Output of a DFT surrogate.

[ML-r2SCAN on a learned potential's paths] GaSbO4 (space group P2/c, #13), v_O migration, ion charge: -2, path: the easiest: E_mig = 1.39 eV
[ML-r2SCAN+rVV10] a-Si55N18Sb27 (mass density 1.820 g cm⁻³) (remark: a learned potential made the glass): ΔEf = 0.06 eV/atom
[ML-r2SCAN+rVV10] a-Sb20Ga17S36Se27 (remark: a learned potential made the glass): E-modulus = 25.2 GPa
[ML-DFT-r2SCAN] CaBi4 (space group Cmcm, #63) (remark: without LO-TO splitting): highest-frequency Γ mode without LO–TO splitting = 160 cm^-1